Surrogate-model predictions

{"compound": "bcc W (110) deposited on half-Heusler ZrCoBi (110)", "method": "ML-estimated r²SCAN+rVV10", "remark": "this method failed a lab check: work of separation", "work of separation W_sep [J m⁻²]": 4.07}
{"compound": "L12 ScRh₃ (111) deposited on cubic Yb (111)", "method": "ML-estimated r²SCAN+rVV10", "work of separation W_sep [J m⁻²]": 3.02}
{"compound": "trigonal Ta₂C (011̄1) deposited on cubic RuAl (110)", "method": "ML-estimated r²SCAN+rVV10", "work of separation W_sep [J m⁻²]": 4.43}
{"compound": "P63/mmc NiSb(10-11) on F-43m SiC(100)", "method": "ML-estimated r²SCAN+rVV10", "remark": "this method failed a lab check: work of separation", "work of separation W_sep [J m⁻²]": 3.66}
{"compound": "L12 NbIr₃ (110) deposited on monoclinic In₆S₇ (100)", "method": "ML-estimated r²SCAN+rVV10", "remark": "this method failed a lab check: work of separation", "work of separation W_sep [J m⁻²]": 2.88}
{"compound": "cubic TaN (100) deposited on tetragonal BaHI (001)", "method": "ML-estimated r²SCAN+rVV10", "remark": "this method failed a lab check: work of separation", "work of separation W_sep [J m⁻²]": 0.35}
{"compound": "tetragonal MoO₂ (001) deposited on cubic LaPb₃ (100)", "method": "ML-estimated r²SCAN+rVV10", "work of separation W_sep [J m⁻²]": 1.89}
{"compound": "monoclinic V₂O₅ (001) deposited on cubic HfO₂ (111)", "method": "ML-estimated r²SCAN+rVV10", "work of separation W_sep [J m⁻²]": 0.5}
{"compound": "α-Li₃N (112̄0) deposited on stannite Ag₂ZnSnS₄ (110)", "method": "ML-estimated r²SCAN+rVV10", "work of separation W_sep [J m⁻²]": 1.44}
{"compound": "monoclinic TaTe₂ (201̄) deposited on rhombohedral AgInO₂ (112̄0)", "method": "ML-estimated r²SCAN+rVV10", "remark": "this method failed a lab check: work of separation", "work of separation W_sep [J m⁻²]": 0.62}
{"compound": "hexagonal NbN (101̄0) deposited on rock-salt PaAs (100)", "method": "ML-estimated r²SCAN+rVV10", "work of separation W_sep [J m⁻²]": 2.22}
{"compound": "Fm-3m Cu(100) on R-3m Y2C(10-14)", "method": "ML-estimated r²SCAN+rVV10", "work of separation W_sep [J m⁻²]": 2.26}
{"compound": "fcc Co (111) deposited on tetragonal Ba₂OTe (001)", "method": "ML-estimated r²SCAN+rVV10", "remark": "this method failed a lab check: work of separation", "work of separation W_sep [J m⁻²]": 0.75}
{"compound": "L10 NbIr (110) deposited on tetragonal W₂B (001)", "method": "ML-estimated r²SCAN+rVV10", "work of separation W_sep [J m⁻²]": 6.59}
{"compound": "P63/mmc Er(10-11) on Fm-3m La(111)", "method": "ML-estimated r²SCAN+rVV10", "work of separation W_sep [J m⁻²]": 1.9}
{"compound": "tetragonal Sr₂Nb₅O₉ (001) deposited on cubic NbO (100)", "method": "ML-estimated r²SCAN+rVV10", "work of separation W_sep [J m⁻²]": 4}
{"compound": "P4/mmm NbRu(110) on Fd-3m PrPt2(111)", "method": "ML-estimated r²SCAN+rVV10", "work of separation W_sep [J m⁻²]": 3.55}
{"compound": "L12 ScRh₃ (110) deposited on hexagonal Hf₃Al₃C₅ (0001)", "method": "ML-estimated r²SCAN+rVV10", "work of separation W_sep [J m⁻²]": 4.25}
{"compound": "I4/mcm Fe2B(001) on Pnnm OsP2(010)", "method": "ML-estimated r²SCAN+rVV10", "remark": "this method failed a lab check: work of separation", "work of separation W_sep [J m⁻²]": 3.69}
{"compound": "Al₃Sc (111) coating on TiAl-ended Ti₃AlN (001) (antiperovskite type)", "method": "ML-estimated r²SCAN+rVV10", "remark": "this method has passed no lab check, and failed one on pairs that react", "work of separation W_sep [J m⁻²]": 2.51}
{"compound": "Be (0001) coating on ZrO₂ (110) (polar orthorhombic hafnia structure)", "method": "ML-estimated r²SCAN+rVV10", "remark": "this method failed a lab check: a work of adhesion's change between two substrates", "work of separation W_sep [J m⁻²]": 1.58}
{"compound": "tetragonal Sn (100) deposited on hexagonal TiB₂ (101̄1)", "method": "ML-estimated r²SCAN+rVV10", "work of separation W_sep [J m⁻²]": 1.88}
{"compound": "Pm-3m LaZn(111) on Pnma LaGaO3(110)", "method": "ML-estimated r²SCAN+rVV10", "remark": "this method failed a lab check: work of separation", "work of separation W_sep [J m⁻²]": 2.22}
{"compound": "hexagonal Sc₅Ge₃ (0001) deposited on tetragonal FePd (001)", "method": "ML-estimated r²SCAN+rVV10", "work of separation W_sep [J m⁻²]": 3.34}